Estimates, from a fitted model

# ML-estimated band-gap energy [eV]; ML-estimated average atomic volume [Å³]; ML-estimated ε_∞
Ag<sub>2</sub>CdGe<sub>2</sub>S<sub>6</sub> 2.35 22.3 5.9
GeRbSe<sub>4</sub>Sm<sub>2</sub> 1.64 28.7 6.6
Cs<sub>9</sub>Cu<sub>3</sub>H<sub>19</sub>Mg<sub>2</sub> 3.20 20.4 3.20
Ca2Nb1.6P0.4O7 4.01 12.70 3.98
AlP(TeO4)2 4.66 13.11 3.62
BiCsFe<sub>2</sub>O<sub>5</sub> 1.90 15.89 4.86
K<sub>3</sub>Nb<sub>3</sub>B<sub>1.96</sub>Bi<sub>0.04</sub>O<sub>12</sub> 3.71 13.21 3.87
Gd<sub>0.2</sub>Tb<sub>0.8</sub>BrO 5.11 19.87 4.14
FeGd<sub>2</sub>S<sub>4</sub> 1.33 21.6 7.2
LaO<sub>10</sub>PSn<sub>3</sub>Zn<sub>4</sub> 2.95 15.43 4.30
C<sub>2</sub>I 2.87 24.0 3.94
PbTe<sub>0.55</sub>Se<sub>0.35</sub>S<sub>0.03</sub>O<sub>0.07</sub> 0.35 30.4 24.5
BiTe<sub>0.2</sub>Se<sub>0.8</sub>F 0.99 22.7 9.0
V<sub>0.92</sub>Ge<sub>0.08</sub>O<sub>2</sub> 0.90 10.88 6.6
InP<sub>0.97</sub>Sb<sub>0.03</sub> 1.28 25.6 9.7
Cu2Cd0.95Zn0.05GeS4 (Pmn21) 2.01 19.86 6.7
CaSe<sub>8</sub>TiV<sub>2</sub> 0.42 23.0 11.2
Au<sub>2</sub>GaMgS<sub>4</sub> 2.34 21.6 6.4
BeGa<sub>2</sub>Se<sub>6</sub>Si (No. 146) 2.86 23.1 6.3
CsFe<sub>1.13</sub>W<sub>0.87</sub>O<sub>6</sub> 1.67 16.31 4.21
GaHo<sub>3</sub>S<sub>6</sub> 2.83 22.3 5.9
Al4VO8 2.78 10.12 3.36
As<sub>3</sub>Pt 0.55 19.39 22.7
Hg5B3PtO9 2.50 14.38 4.58